Calculated results with some random noise added

monoclinic ZrO2, calcium atom occupying a zirconium lattice site neighboring a tantalum atom occupying a zirconium lattice site (CaZr–TaZr) by approximate HSE (remark: the host may rearrange around Ca_Zr–Ta_Zr(+1); the host may rearrange around Ca_Zr(0)) → binding energy (positive if they attract) (Fermi level at the host's own trapped hole's level) 0.54 eV
zinc-blende CdTe, silver atom occupying a cadmium lattice site neighboring a cadmium monovacancy (AgCd–VCd) by approximate HSE (remark: Ag_Cd–v_Cd can rearrange into a lower defect) → binding energy (positive if they attract) (between neutral defects) 0.95 eV
α-Al2O3 (space group #167), calcium atom occupying an aluminum lattice site neighboring a calcium atom occupying an aluminum lattice site (CaAl–CaAl) by approximate HSE → binding energy (positive if they attract) (between neutral defects) 1.14 eV
4H-SiC, silicon-on-carbon antisite neighboring interstitial nitrogen (Si_C–N_i) by approximate HSE (remark: Si_C–N_i can rearrange into a lower defect; N_i can rearrange into a lower defect) → binding energy (positive if they attract) (Fermi level at mid-gap) 1.28 eV
m-HfO2, carbon atom occupying an oxygen lattice site neighboring an indium atom occupying a hafnium lattice site (CO–InHf) by approximate HSE (remark: the host may rearrange around C_O–In_Hf(+5); the host may rearrange around C_O(+6); C_O(+6) may not be converged; the host may rearrange around In_Hf(+1)) → binding energy (positive if they attract) (Fermi level at the host's own trapped hole's level) 1.18 eV
β-Si3N4, boron atom occupying a silicon lattice site neighboring a boron atom occupying a silicon lattice site (BSi–BSi) by approximate HSE (remark: the host may rearrange around B_Si–B_Si(0)) → binding energy (positive if they attract) (B_Si(0) + B_Si(0) → B_Si–B_Si(0)) 1.1 eV
diamond cubic Si (space group Fd-3m), Al on Si's site next to In on Si's site by approximate HSE → binding energy (positive if they attract) (Al_Si(-1) + In_Si(-1) → Al_Si–In_Si(-2)) -1 eV
alpha-quartz SiO2 (space group P3221), Mg on Si's site next to interstitial K by approximate HSE → binding energy (positive if they attract) (Mg_Si(-1) + K_i(+1) → Mg_Si–K_i(0)) 1.71 eV
wurtzite GaN (space group P63mc), F on N's site next to Mn on Ga's site by approximate HSE → binding energy (positive if they attract) (F_N(0) + Mn_Ga(-1) → F_N–Mn_Ga(-1)) 0.69 eV
monoclinic Ga2O3, chlorine atom occupying an oxygen lattice site neighboring interstitial hydrogen (Cl_O–H_i) by approximate HSE → binding energy (positive if they attract) (Fermi level at the host's own trapped hole's level) -0.01 eV
HfSiO4 (space group #141), boron atom occupying a silicon lattice site neighboring an yttrium atom occupying a hafnium lattice site (BSi–YHf) by approximate HSE → binding energy (positive if they attract) (B_Si(0) + Y_Hf(-1) → B_Si–Y_Hf(-1)) 0.2 eV
zinc-blende GaAs, carbon atom occupying an arsenic lattice site neighboring a copper atom occupying a gallium lattice site (CAs–CuGa) by approximate HSE → binding energy (positive if they attract) (C_As(-1) + Cu_Ga(-2) → C_As–Cu_Ga(-3)) -1.09 eV
3C-GaP, nitrogen atom occupying a phosphorus lattice site neighboring an oxygen atom occupying a phosphorus lattice site (NP–OP) by approximate HSE → binding energy (positive if they attract) (N_P(0) + O_P(+1) → N_P–O_P(+1)) 0.49 eV
cubic InP (space group #216), oxygen atom occupying a phosphorus lattice site neighboring a zinc atom occupying an indium lattice site (OP–ZnIn) by approximate HSE → binding energy (positive if they attract) (Fermi level at mid-gap) 0.71 eV
rock-salt MgO, gallium atom occupying a magnesium lattice site neighboring interstitial hydrogen (Ga_Mg–H_i) by approximate HSE → binding energy (positive if they attract) (between neutral defects) 2.84 eV
C-type Y2O3, hafnium atom occupying an yttrium lattice site neighboring a nitrogen atom occupying an oxygen lattice site (HfY–NO) by approximate HSE → binding energy (positive if they attract) (Hf_Y(0) + N_O(-1) → Hf_Y–N_O(-1)) 0.35 eV